# Properties predicted by machine learning for known or invented materials

Task: estimate the ML-r2SCAN+rVV10 result for SrYAgS3 [Pmma] (at 300 K).
Answer: wavenumber below which vibrational modes carry 90% of the heat current 146 1/cm

Q: What does ML-r2SCAN give for AgYO2 [P63/mmc]?
A: The binding energy of the electron polaron is 88 meV.

Task: estimate the ML-r2SCAN result for Lu5Al2SiNi5 [P-62m].
Answer: logarithmic volume derivative of the magnetic moment 2.66

Task: estimate the ML-r2SCAN result for Y2TiInC [P4/mmm].
Answer: second-order elastic constant C33 228 GPa

Q: What does ML-r2SCAN with HSE06 band edges give for LaIr2 on Si(110) (remark: this method failed a lab check)?
A: The p-type Schottky barrier height is 0.51 eV.

Q: What does ML-r2SCAN give for Mg7Zn10Ga6Pd8 [P31m]?
A: The unscreened Drude plasma frequency ħω_p is 5.85 eV.

Task: estimate the ML-r2SCAN+rVV10 result for Na5Sn2 [R-3m].
Answer: imaginary part of the interband dielectric function at 1 eV 9.0

Q: What does ML-r2SCAN+U and HSE06 give for FrCo(SO4)2 [R-3]?
A: The birefringence Δn is 0.053.

Q: What does ML-r2SCAN give for VGe4 [R-3m]?
A: The root-mean-square Fermi velocity is 4.74 ×10⁵ m/s.

Task: estimate the ML-r2SCAN and r2SCAN+rVV10 result for AgHg2GaTe4 [Ima2].
Answer: max. polar LO freq. 207 1/cm

Task: estimate the ML-r2SCAN result for Sr10CaCu2NiPt [P4/mmm].
Answer: AU 0.172

Task: estimate the ML-r2SCAN+rVV10 result for Cd2Cu2Ag2Hg7I14 [P-1].
Answer: modulus of elasticity 18.0 GPa

Task: estimate the ML-r2SCAN result for RbPbClO6 [P6322].
Answer: high-frequency edge of the phonon DOS 929 1/cm

Q: What does ML-r2SCAN give for SrLaRu2Ge2 [P4mm]?
A: The modulus of elasticity is 88 GPa.

Task: estimate the ML-r2SCAN result for Sr2Ni3CoSn4 [P-4m2].
Answer: DFT+SOC formation energy -0.34 eV/atom

Q: What does ML-r2SCAN give for ZrCo2SiC [Cmcm]?
A: The absolute value of the spin polarization at EF is 0.2 %.

Q: What does ML-r2SCAN give for Ba7Br2F12 [P-6]?
A: The binding energy of the electron polaron is 163 meV.

Q: What does ML-r2SCAN give for Mg2Ga2O5 [Ima2]?
A: The magnitude of dh is 0.49 pC/N.

Q: What does ML-r2SCAN give for LiV22O29 [I-42m]?
A: The volume per atom is 10.20 Å³ per atom.

Task: estimate the ML-r2SCAN+rVV10 result for Co2VS4 [P-42m].
Answer: solar-weighted absorptance of an optically thick sample 64.9 %

Task: estimate the ML-r2SCAN result for Ba3Ag [P4/mmm].
Answer: spectral reflectance R(λ) at 650 nm 53.1 %

Q: What does ML-r2SCAN give for TiMn2Ca4 [I4/mmm]?
A: The imaginary part of the interband dielectric function at 0.5 eV is 47.

Task: estimate the ML-r2SCAN result for BaAg2Sn6Pt2Au2 [P-1].
Answer: imaginary part of the interband dielectric function at 5 eV 5.63

Task: estimate the ML-r2SCAN result for Au3Pd3Ga2 [Cmcm].
Answer: spectral reflectance R(λ) at 450 nm 51.2 %